formula; functional; remark; result
P-6c2 BaTiSi3O9(11-20) on Fm-3m SrS(100); ML-r²SCAN+rVV10 with HSE06 band edges; -; VBO (BaTiSi3O9 − SrS) -2.7 eV
perovskite YScO3 (100) on a rhombohedral B6P (10-11) substrate; ML-r²SCAN+rVV10 with HSE06 band edges; -; VBO (YScO3 − B6P) -2.3 eV
tetragonal Sr2TiO4 (001) on a cubic ZnS (110) substrate; ML-r²SCAN+rVV10 with HSE06 band edges; -; VBO (Sr2TiO4 − ZnS) -1.0 eV
cubic RbBr (100) on a hexagonal GaN (10-10) substrate; ML-r²SCAN+rVV10 with HSE06 band edges; -; VBO (RbBr − GaN) -1.6 eV
trigonal CaSb2O6 (10-12) on a hexagonal MoSe2 (0001) substrate; ML-r²SCAN+rVV10 with HSE06 band edges; -; VBO (CaSb2O6 − MoSe2) -3.2 eV
mullite-type Bi2Al4O9 (001) on an orthorhombic Ag5SbS4 (110) substrate; ML-r²SCAN+rVV10 with HSE06 band edges; -; VBO (Bi2Al4O9 − Ag5SbS4) -1.1 eV
tetragonal BaSrTi2O6 (100) [perovskite (110)] on a rhombohedral Ba2PCl (10-14) substrate; ML-r²SCAN+rVV10 with HSE06 band edges; -; VBO (BaSrTi2O6 − Ba2PCl) -2.7 eV
tetragonal Nd2O2Te (103) on an orthorhombic SrCaSi (001) substrate, lattice match 2; ML-r²SCAN+rVV10 with HSE06 band edges; 4f levels left out; VBO (Nd2O2Te − SrCaSi) -1.4 eV